Estimated by a model fitted to DFT

[estimated HSE06] HfO2 in Pca21, C on O's site next to Ca on Hf's site (remark: shallow levels aren't counted): +4/+2 charge-state transition energy above the VBM = 2.91 eV
[ML-HSE06] m-ZrO2, nearest-neighbor pair of an extra, interstitial O atom and F replacing an O atom (remark: shallow levels aren't counted): thermodynamic charge transition level (+1/-1) from the valence band = 1.95 eV
[ML-predicted HSE06] 4H-SiC, single Co interstitial paired with Ge substituting for Si at nearest-neighbour distance (remark: shallow levels aren't counted): transition level for +2/+1 relative to the VBM = 0.54 eV
[ML-estimated HSE06] rutile GeO2, As_Ge-Cu_i complex (remark: shallow levels aren't counted): location of ε(+2/0) above the valence band edge = 2.9 eV